| Crystal | Symmetry | System | Theory | Remark | Result |
|---|---|---|---|---|---|
| VLiSe2(0001) slab | #194 | from the bulk band edges | ML-HSE06 | - | ionization energy 2.9 eV |
| Ga2AsP(001) with a ZrAl3 overlayer | - | - | ML-r2SCAN with HSE06 band edges | this method failed a lab check | electron barrier 0.9 eV |
| amorphous Mo74P26 oxide | - | - | ML-r2SCAN with HSE06's shift | a learned potential made the glass; this method failed a lab check | predicted Tauc gap 3.9 eV |
| amorphous SiO2–HfO2 dielectric stack incorporating a layer of Pb–Eu–O with cation fractions of 50% Pb and 50% Eu | - | - | ML-r²SCAN | a learned potential made the glass; this method failed a lab check; the HfO2 is largely crystalline | threshold shift -0.71 V |
| interface between amorphous PTaO5 and GaN | - | - | ML-r2SCAN with hybrid band edges | a learned potential made the glass; this method failed a lab check | electron barrier 2.1 eV |
| Si0.09375Ge0.875Sn0.03125/Si0.71875Ge0.15625Sn0.125 (substrate: Ge(110)) | - | - | ML-HSE06 + SOC | this method failed a lab check | hole barrier from the first layer into the second 0.3 eV |
| Na2TeBr6 | #148 | - | ML-r2SCAN+rVV10 | - | hole mass 4 m_e |
| Ga3Ru5Mo2 | #63 | - | ML-r²SCAN | - | shear modulus 108 GPa |
| Si9H16ClCuNO8 | #11 | - | ML-r2SCAN+rVV10 | - | hole mass 10 m_e |
| P-3m1 Ag2F(10-10) on Im-3m Na(110), fit 2 | - | - | ML-r2SCAN+rVV10 | this method failed a lab check | work of separation 2.0 J/m² |
| Nd3SbO3(010) slab | #12 | from the bulk band edges | ML-HSE06 | 4f levels left out | ionization energy 2.8 eV |
| amorphous Si76Cu14Ti10 oxide | - | - | ML-r2SCAN+rVV10 | a learned potential made the glass | formation energy -2.8 eV/atom |
| a-Se55Si32Sb13 | - | - | an ML model of a learned potential | - | density 3.6 g/cm³ |
| Hf7S12 | #2 | - | ML-HSE06 | - | predicted band gap 0.0 eV |
| PtY2S5 | #62 | neutral S monovacancy, S-rich | ML-r²SCAN | - | defect formation energy 1.4 eV |
| TiIn2O5 | #62 | Mg at the In position | ML-r2SCAN with HSE06 band edges | further charges may be stable | transition level above valence band (0/-1) 1.1 eV |